Properties predicted by machine learning for real and hypothetical materials (not calculations)

Q: What does ML-r2SCAN+rVV10 give for NiFr$_2$Se$_2$ [C2, no. 5]?
A: The largest atomic magnetic moment is 1.03 Bohr magnetons.